## Ca0.5Sr0.5SnO3/SrHfO3 interface (substrate: SrTiO3(001))
an ML model of a dielectric-dependent hybrid with spin–orbit coupling results
remark: this method failed a lab check
CBO (SrHfO3 relative to Sr0.5Ca0.5SnO3): 1.7 eV

## In3AuRh2Co3 in P-62m, no. 189
ML-r²SCAN results
bare plasma frequency ω_pl: 3.7 eV

## amorphous Ta20As7Te73
an ML model of a learned potential results
density (d): 5.6 g/cm3

## Ti9Ca10H4O26 in Pm, no. 6, absolute temperature 300 K
ML-r²SCAN results
isotopically pure lattice thermal conductivity: 3.1 W/m-K

## PbZrO3/LaScO3 interface (substrate: LaInO3(001))
an ML model of a dielectric-dependent hybrid with spin–orbit coupling results
remark: this method failed a lab check
CBO (LaScO3 relative to PbZrO3): 1.8 eV

## YVO4 (100) covered by Au (001)
ML-r2SCAN+rVV10 with HSE06 band edges results
Schottky barrier Φ_n: 0.7 eV

## Zr2GeAsO2 in P-4m2, no. 115, (211) slab
ML-r²SCAN results
work function Φ: 3.8 eV

## 2L-Ag2Te4S3Cl2
ML-r2SCAN+rVV10 results
remark: this method failed a lab check
interfacial work of separation: 0.35 J/m^2